Estimated by a model fitted to DFT

With estimated HSE06, we obtain for Cu on Ga's site next to interstitial O in β-Ga2O3 (remark: shallow levels aren't counted) a -2/-4 charge-state transition energy above the VBM of 3.97 eV.

With surrogate HSE06, we obtain for the first-neighbour pair formed by Ga occupying one Al site and an interstitial Cr atom in alpha-Al2O3 (remark: shallow levels aren't counted) a +1/0 level relative to the VBM of 5.15 eV.

With ML-predicted HSE06, we obtain for Fe replacing a Hf atom next to an Y atom occupying a Hf site in monoclinic HfO2 (P21/c) (remark: shallow levels aren't counted) a transition level above valence band (+2/+1) of 0.06 eV.

With ML-estimated HSE06, we obtain for As occupying one O site directly beside Al substituting for Si in orthorhombic Si2N2O (remark: shallow levels aren't counted) a transition level above valence band (0/-1) of 2.3 eV.

Calculations on the first-neighbour pair formed by Cd substituting for Si and In occupying one Si site in silicon with ML-HSE06 (remark: shallow levels aren't counted) yield a position of the +1/0 level above the VBM of 0.13 eV.

Calculations on a B_Ga substitution paired with an extra, interstitial O atom in crystalline InGaZnO4, with Ga and Zn ordered in rows with surrogate HSE06 (remark: shallow levels aren't counted) yield a ε(+1/0) − E_V of 1.01 eV.

With ML-estimated HSE06, we obtain for Se occupying one O site in the first coordination shell of Mn at an interstitial site in HfZrO4 (Pc) (an ordered alloy) (remark: shallow levels aren't counted) a transition level for 0/-1 relative to the VBM of 4.44 eV.

Calculations on the 1NN complex of one Cl atom in place of a host O atom with B on the Zr sublattice in monoclinic ZrO2 (P21/c) with ML-predicted HSE06 (remark: shallow levels aren't counted) yield a position of the +2/0 level above the VBM of 0.89 eV.